CuMn2O2Cl2 (I4/mmm) by ML-HSE06 → predicted band gap 2.47 eV